# Estimates from a network trained on simulations for possibly hypothetical materials

P42/mnm IrO2(100) on Pmn21 AgCd2GaS4(100); ML-r²SCAN+rVV10 with HSE06 band edges (remark: this method failed a lab check); barrier height Φ_Bp 1.3 eV
BaMn3Ti18O38 in R-3; ML-r²SCAN+U; predicted E_g (direct) 0.5 eV
RbBaPbF5 in P2, (001) surface, from the bulk band edges; ML-HSE06 hybrid DFT; electron affinity χ 0.5 eV
Ba3YSb4Au4 in I41md; ML-r²SCAN+rVV10; E_coh with spin-orbit coupling 4.1 eV/atom
Rb2LiZn3CoH12 in Cm; ML-r²SCAN shifted to the HSE06 gap; birefringence Δn at 589 nm 0.05
CdGa2S2Se3 in Pc, monoclinic, at 300 K; ML-r²SCAN+rVV10; Λ_median of heat-carrying phonons 62 nm
BaF6Ra2Sr6Te6 in P-4m2, tetragonal; ML-r2SCAN meta-GGA; ⟨ω_ph⟩ 130 cm^-1
Ca4CuIn in C2/c, monoclinic; ML-r2SCAN meta-GGA; ε_2^inter(2 eV) 9